| formula | symmetry | system | theory | electron work function [eV] |
|---|---|---|---|---|
| Al4MgSc (1 1 0) surface | F-43m | - | ML-r²SCAN+rVV10 | 4.11 |
| ThMg | Pm-3m | (110) surface | ML-r²SCAN | 3.56 |
| In2Mg2Sr2N (1 0 0) surface | I41/amd | - | ML-r²SCAN | 3.24 |
| DyNd3 (0 2 1) surface | Ibam | - | ML-r²SCAN | 3.05 |
| Sn3V2Hf3 (0001) surface | P63/mcm | - | ML-r²SCAN | 3.87 |
| ZrSi2 | Cmcm | (021) surface | ML-r²SCAN | 4.79 |
| BScSi | I4/mmm | (316) surface | ML-r²SCAN | 4.05 |
| Zr2HfN (1 1 0) surface | P4/nmm | - | ML-r²SCAN | 3.63 |